Rough figures, taken from calculations and perturbed at random

Calculations on the Ti_Al-Y_Al pair in sapphire (Al2O3) with approximate HSE06 yield a ε(0/-1) referenced to the valence band edge of 6.39 eV.
Calculations on a nearest-neighbor pair of a Zr atom occupying a Hf site and substitutional Sr on the Hf sublattice in monoclinic HfO2 with approximate HSE06 yield a -1/-2 charge-state transition energy above the VBM of 1.15 eV.
Calculations on Si vacancy in 3C-SiC with approximate HSE06 (remark: v_Si can rearrange into a lower defect) yield a (0/-1) level measured from the valence band maximum of 1.68 eV.
Calculations on the Al_Ga-N_O complex in InGaZnO4 (space group P2/m) (an ordered alloy) with approximate HSE06 (remark: Al_Ga–N_O(+4) has rearranged away from the named sites; Al_Ga–N_O(+4) may not be converged) yield an energy of the +4/+2 transition above the valence band top of 1.2 eV.
With approximate HSE06, we obtain for substitutional Cl on the O site immediately neighbouring the H interstitial in β-Ga2O3 a +2/0 level, VBM-referenced of 3.99 eV.
With approximate HSE06, we obtain for O vacancy in monoclinic ZrO2 (remark: at or just beyond a band edge in HSE06) a ε(-1/-2) above the valence band maximum of 4.83 eV.
With approximate HSE06, we obtain for a nearest-neighbor pair of a carbon atom occupying a gallium site and arsenic in place of one nitrogen atom in hexagonal GaN (remark: As_N–C_Ga(+5) may not be converged; As_N–C_Ga can rearrange into a lower defect) a transition level above valence band (+5/+3) of 0.6 eV.
With approximate HSE06, we obtain for N in place of one O atom in zircon (ZrSiO4) (remark: the host may rearrange around N_O(+4)) a E(+4/+2) − E_VBM of 1.09 eV.
With approximate HSE06, we obtain for the F_O-La_Zr complex in HfZrO4 (space group Pc) (an ordered alloy) (remark: F_O–La_Zr(-2) has rearranged away from the named sites; the host may rearrange around F_O–La_Zr(-2)) a E(0/-2) − E_VBM of 5.17 eV.
Calculations on substitutional Ca on the La sublattice paired with Hf substituting for Al in rhombohedral perovskite LaAlO3 with approximate HSE06 yield a thermodynamic charge transition level (+1/0) from the valence band of 0.01 eV.